# Estimates from a network trained on simulations for materials that may not exist

[ML-r²SCAN] BiNbO₄ (bismuth niobate) (space group P2₁/m), (100)-oriented surface: E_ads(H) from r2SCAN = 0.5 eV
[ML-RPBE] LaSc₂Mn₄Fe₈Bi₆ (space group Pnnm), (110)-oriented surface: DFT-RPBE adsorption energy E_ads of O = -1.6 eV
[ML-RPBE] MgNi₂₆Pd₂In₈Ga₃N₈ (space group Pm), (001)-oriented surface: DFT-RPBE adsorption energy E_ads of O = 0.8 eV
[an ML model of the study of adsorption in HSE06 (starting from r²SCAN's structures)] Cu₉Ag₉Pd₄Rh₂ (space group P4/nmm), (111)-oriented surface: energy of adsorption of H₂O from the Heyd–Scuseria–Ernzerhof (HSE06) functional = -0.5 eV
[ML-RPBE] Tm2CrSbTe3S3 (space group P21/m), (102) surface: DFT-RPBE adsorption energy E_ads of O = 0.2 eV
[an ML model of the study of adsorption in HSE06 (starting from r²SCAN's structures)] HfFe₆Pt₆ (space group Immm), (001)-oriented surface: energy of adsorption of H₂O from the Heyd–Scuseria–Ernzerhof (HSE06) functional = -0.6 eV
[ML-RPBE] Mo₂O₅ (molybdenum pentoxide) (space group I-4), (100)-oriented surface: RPBE adsorption energy of OH = -0.8 eV
[ML-RPBE] NaSc₂Ti₂VN₆ (space group P-3m1), (0001)-oriented surface: DFT-RPBE adsorption energy E_ads of H = -0.1 eV